Learned estimates of DFT results for real and hypothetical materials (not simulated directly)

ML-r²SCAN run on RePd₃ [R3̄m] finished: bulk modulus = 231 GPa